Estimates for ideal, clean interfaces

| Formula | Method | Remark | Work of separation [J/m^2] |
|---|---|---|---|
| Fm-3m Ca(110) grown on P63/mmc PtSn(10-11) | surrogate r2SCAN+rVV10 | - | 3.04 |
| K(110)/Fe2P-type Pd2Si(0001) stack | surrogate r2SCAN+rVV10 | this method has passed no lab check, and failed one on pairs that react | 1.26 |
| R32 Ni3S2(10-11) on R-3m KLaTe2(11-20) | surrogate r2SCAN+rVV10 | this method failed a lab check: work of separation | 0.75 |
| Cmcm VB(111) grown on P63mc BeO(10-10) | surrogate r2SCAN+rVV10 | this method failed a lab check: work of separation | 0.95 |
| P63/mmc Ti(10-11) grown on P63/mmc K3Sb(0001) | surrogate r2SCAN+rVV10 | this method failed a lab check: work of separation | 0.9 |
| C2221 Y3TaO7(010) grown on P42/nmc HfO2(001) | surrogate r2SCAN+rVV10 | - | 2.04 |
| Im-3m V(110) grown on C2/c Cu6Sn5(110) | surrogate r2SCAN+rVV10 | - | 3.31 |
| P41212 Ti5Si4(101) grown on Pm-3m FeNi3(100) | surrogate r2SCAN+rVV10 | - | 4.46 |
| P2/c ScNbO4(11-1) grown on P2/c ScTaO4(11-1) | surrogate r2SCAN+rVV10 | - | 2.46 |
| I4/mcm Fe2B(101) grown on Pbam Ti9Se2(010) | surrogate r2SCAN+rVV10 | - | 3.2 |
| P-6m2 MoC(11-20) grown on Pnma HfSi(210) | surrogate r2SCAN+rVV10 | - | 3.69 |
| P63/mmc Ru(10-10) on Pnma IrSi(010) | surrogate r2SCAN+rVV10 | - | 4.54 |
| Im-3m Ir3Ge7(100) on Fm-3m HoTe(100) | surrogate r2SCAN+rVV10 | - | 1.63 |
| I4/mmm NbPd3(112) grown on Cmcm YSi(010) | surrogate r2SCAN+rVV10 | - | 2.77 |
| I4/mmm ZrH2(101) grown on I4/m Ti5Se4(110) | surrogate r2SCAN+rVV10 | - | 1.28 |
| Cmcm ScGe2(021) grown on P63/mmc AuSn(10-10) | surrogate r2SCAN+rVV10 | - | 1.32 |